Properties predicted by machine learning for materials that may not exist.

Task: estimate the ML-r2SCAN result for orthorhombic SrLaNi2Sn4 (Amm2).
Answer: Poisson ratio 0.284

Q: What does ML-r2SCAN give for monoclinic PdLa3Sn4 (P2/m)?
A: The Poisson ratio is 0.302.

Task: estimate the ML-r2SCAN result for monoclinic ZnNi4Ir2 (C2/m).
Answer: Poisson ratio 0.320

Task: estimate the ML-r2SCAN result for tetragonal MnGe5Zn4 (P4/mmm).
Answer: Poisson ratio 0.338

Task: estimate the ML-r2SCAN result for hexagonal SrPtHf4 (P-6m2).
Answer: Poisson ratio 0.289

Q: What does ML-r2SCAN+rVV10 give for Cs2OsBr6 (Fm-3m)?
A: The Poisson ratio is 0.279.

Task: estimate the ML-r2SCAN result for Te4CuAl3 (P4/mmm).
Answer: Poisson ratio 0.286

Task: estimate the ML-r2SCAN+rVV10 result for triclinic Y3SiHg3Br9 (P-1).
Answer: Poisson ratio 0.297

Task: estimate the ML-r2SCAN result for tetragonal Hf3Mn2P (P4/mmm).
Answer: Poisson ratio 0.250

Q: What does ML-r2SCAN give for cubic MgRh2Sn (Fm-3m)?
A: The Poisson ratio is 0.311.

Q: What does ML-r2SCAN give for BaSe2Ag3 (P6/mmm)?
A: The Poisson ratio is 0.377.

Task: estimate the ML-r2SCAN result for rhombohedral Al3In8Sn4Rh15 (R-3m).
Answer: Poisson ratio 0.331